Estimates, from a fitted model

Columns: ML-estimated elastic constant C12 [GPa]; ML-estimated bulk modulus [gigapascals]; ML-estimated thermal conductivity [W m⁻¹ K⁻¹]; ML-estimated formation energy [eV/atom]; ML-estimated Debye temperature [K]
FK0.15Li0.85 is 31 56 4.80 -3.18 580
Pt0.98Ag0.02 is 250 290 65 0.03 240
TiAg2 (P6_3/mmc) is 90 110 33.3 -0.03 270
Pb0.69Sn0.31Te is 6.1 41 1.79 -0.34 180
LiCa13Mn3F33 is 56 80 2.74 -3.95 460
Au3C (R-3c) is 120 130 18.1 0.50 160
TiV2O7 is 57 58 3.94 -2.61 440
AlNiAs3O8 is 47 55 2.65 -1.77 380
RbHgBr2 is 11 14 0.472 -1.24 100
Ce4CuSn is 25 39 1.07 -0.44 170
Ti0.09V0.91 is 120 160 14.6 -0.04 380
MnGaCu2 is 100 110 47.5 -0.12 300
Sr(HO)2 is 29 32 8.1 -2.01 340
BaRuF6 is 31 43 1.43 -2.86 280
GeC is 110 200 536 0.12 740
TmTa0.06P0.94O4 is 31 160 6.8 -3.40 490
Cd2.75Al0.25O4 is 100 130 3.21 -1.32 310
LaO3.045B3.045 is 70 110 4.47 -2.40 510
YbPt3.7Sn8.3 is 69 100 14.2 -0.57 210
Ag0.4Pt0.6 is 170 200 75 0.00 260
F2 (P63/mmc) is 3.6 3.9 2.47 -0.22 160
Sr4Mg6Sn5 is 17 40 2.28 -0.52 280
Ni0.68Mn0.32 is 120 150 51 -0.13 430
GeNi2 is 150 180 22.0 -0.31 340